# Estimates from a network trained on simulations for real and hypothetical materials (not simulated directly)

ML-DFT-HSE06 run on BaLaBr5 in C2/c finished: predicted E_gap = 4.5 eV
ML-r2SCAN+rVV10 run on amorphous Ta₂₇.₁B₂O₇₀.₈ (remark: a learned potential made the glass) finished: Young's modulus = 89 GPa
ML-DFT-PBEsol run on Mg₃Co₄Al intermetallic in I4/mmm finished: resistivity ρ at 300 K = 16 μΩ·cm
ML-DFT-r2SCAN run on Be₅Sb₂Te₄ in I4₁/amd finished: r2SCAN electronic dielectric constant = 9
ML-r2SCAN+rVV10 run on cesium palladium sulfide (CsPd₂S₃) in R3̄m finished: E_f = -0.8 eV atom⁻¹
ML-r2SCAN+rVV10 with HSE06 band edges run on Fddd BaAu2P4(001) on C2/m As2Te3(201) finished: VBO (BaAu₂P₄ − As₂Te₃) = 0.1 eV
ML-r2SCAN and r2SCAN+rVV10 run on NaBaInS3 in Cmcm finished: electronic dielectric constant = 4.8
ML-r2SCAN+U run on K2Cu(CO3)2 in P21/c finished: modulus of rigidity (G) = 15 GPa
ML-r2SCAN+rVV10 run on amorphous Si₂₃.₉Al₅.₂B₂.₈Zr₂.₈O₆₅.₃ (remark: a learned potential made the glass) finished: material density = 2.5 g/cm3
ML-DFT-r2SCAN run on CsLiZn2O3 in Imm2 finished: static dielectric constant κ = 10
ML-r2SCAN with HSE06 band edges run on AlN(0001̄)–ErS interface (remark: this method failed a lab check; 4f levels left out) finished: electron injection barrier = 2.0 eV
ML-r2SCAN+U run on Na3In2CrO6 in C2/m finished: effective mass (holes) = 9 m0